Properties predicted by machine learning for materials that may not exist

Formula  Symmetry  Method  Estimated VBM–CBM gap [eV]
strontium nickel zinc phosphide Sr2Ni3ZnP4  P-4m2, no. 115  ML-HSE06  0.00
Ca2ScIn2WO9  P-1  ML-GW (G₀W₀@r2SCAN)  1.61
gallium tin oxide Ga2Sn2O5  Cccm, no. 66  ML-HSE06  2.65
CaLa7Bi7HfO32  P2, no. 3  ML-HSE06  2.38
lithium manganese hydride Li5MnH8  Cmmm, no. 65  ML-HSE06  2.80
ZrAsO3N  P4_1, no. 76  ML-HSE06  4.19
Rb2LiTi2Tl4As5  Cmm2  ML-HSE06  1.07
RbAg7Ga8Te8S8  P1, no. 1  ML-HSEsol  1.73
SrYAgSe2S  Cmcm, no. 63  ML-HSE06  2.25
Tl2CuCdScTe4  Imm2, no. 44  ML-HSE06  1.22
calcium nickel molybdenum oxide Ca2NiMoO6  Ibam, no. 72  ML-GW (G₀W₀@r2SCAN)  2.21
copper chromium selenide Cu3CrSe6  Cmc2_1, no. 36  ML-HSE06  0.00